Machine-learning estimates for known or invented materials:

| compound | symmetry | system | theory | workfunction [eV] |
|---|---|---|---|---|
| B2LaRu2 | No. 70 | (012)-oriented surface | ML-RPBE | 3.58 |
| EuPdTl2 | No. 63 | (001)-oriented surface | ML-r2SCAN meta-GGA | 3.74 |
| Mg6MnRh5 | No. 65 | (114)-oriented surface | ML-r2SCAN meta-GGA | 4.11 |
| GePt7 | No. 11 | (11-1)-oriented surface | ML-r2SCAN meta-GGA | 5.46 |